Estimated by a model fitted to DFT

{"formula": "Fm-3m Ca(111) on C2/c LaNbO4(22-1)", "xc": "estimated r2SCAN+rVV10", "remark": "this method failed a lab check: work of separation", "separation work [J/m2]": 1.44}
{"formula": "cubic AcH2(110) on tetragonal BaTiO3(110)", "xc": "estimated r2SCAN+rVV10", "remark": "this method failed a lab check: work of separation", "separation work [J/m2]": 1.93}
{"formula": "tetragonal Ni2B(101) on orthorhombic V2C(010)", "xc": "estimated r2SCAN+rVV10", "separation work [J/m2]": 4.8}
{"formula": "orthorhombic Ag2SeO4(001) on tetragonal LuVO4(110)", "xc": "estimated r2SCAN+rVV10", "separation work [J/m2]": 0.93}